ML-r2SCAN+rVV10 predicts that a Ba3 C4 Ir1(001) slab (C2/m) has a surface energy γ of 0.57 J m-2.
ML-HSE predicts that Cr2 F15 V1 Zn3 (P-1) has an estimated bandgap of 3.26 eV.
ML-r²SCAN gives Ga2 N4 Sr3 (Pnna) a high-frequency dielectric constant ε∞ (r2SCAN) of 5.66.
ML-HSEsol predicts that O5 Ta1 W1 (P-1) has an estimated bandgap of 1.32 eV.
ML-r²SCAN predicts that Ag6 Au1 Ba1 La17 Mg1 (Imm2) has a plasma energy of 1.66 eV.
ML-r2SCAN+rVV10 with HSE06 band edges predicts that Pb(111) deposited on ilmenite-structured ZnTiO3(0001) has a φBn of 1.83 eV.
ML-r²SCAN gives FrV2Se2 (P1) an estimated bandgap of 0.09 eV.
ML-r²SCAN predicts that a dilute Al solute in In (Fd-3m) has an enthalpy of dissolution of the solute from its elemental form of 0.49 eV.
ML-r2SCAN on a learned potential's paths gives S migration by the interstitial mechanism in RaZnOS (Cmcm) (charge: 2, path: the easiest) a migration barrier of 0.34 eV.
ML-r2SCAN+rVV10 predicts that Na2Ge(OH)6 (P-1) has an effective mass of holes of 12.7 m0.
ML-r²SCAN predicts that Dy15 O24 Sb1 (C2/c) has a shear modulus μ of 62 GPa.
ML-r²SCAN gives an O9 Pb2 V3(11-1) slab (Cc) an ionisation energy of 5.36 eV.
ML-r2SCAN+rVV10 predicts that trigonal PdTe2(0001) grown on tetragonal Sr2TiO4(001) (remark: this method failed a lab check) has a work of separation of 0.42 J m-2.
ML-r²SCAN gives Ag1 Cu1 Ni2 Sc4 (R-3m) a plasma energy of 5.08 eV.
ML-r²SCAN gives Fe1 O7 Sb1 Sc2 (Imma) a shear modulus μ of 103 GPa.
ML-HSE gives Cl2 Cs2 I4 Sn1 (C2/m) an estimated bandgap of 1.42 eV.
ML-r2SCAN+rVV10 with HSE06 band edges gives trigonal ThCu2P2(0001) covered by orthorhombic FeSe2(001) a VBM of FeSe2 relative to ThCu2P2 of -0.38 eV.
ML-r²SCAN predicts that LaYV4InBiS16 (I-4m2) has an effective mass of holes of 3.16 m0.
ML-r2SCAN+rVV10 predicts that orthorhombic Ru5Si3(110) grown on cubic SiGe(110) (remark: this method failed a lab check) has a work of separation of 3.78 J m-2.
ML-r2SCAN+rVV10 predicts that Zn(0001) deposited on wurtzite-structured ZnO(10−10) (remark: this method failed a lab check) has a work of separation of 1.07 J m-2.
ML-r2SCAN+rVV10 predicts that a Ca1 In1 P1 Te1(010) slab (Cc) has an ionisation energy of 5.06 eV.
an ML model of a dielectric-dependent hybrid + SOC predicts that the BaSn0.25Ti0.75O3/BaHf0.5Sn0.5O3 interface, strained to PbSnO3 (001) (remark: this method failed a lab check) has a CBM of BaHf0.5Sn0.5O3 relative to BaSn0.25Ti0.75O3 of 2.88 eV.
ML-r2SCAN+U and HSE06 predicts that CrTi2V3(PO4)6 (P1) has an ion-clamped dielectric constant of 3.40.
ML-r²SCAN predicts that Ga5 Mg4 Sc1 (P4/mmm) has a shear modulus μ of 25.9 GPa.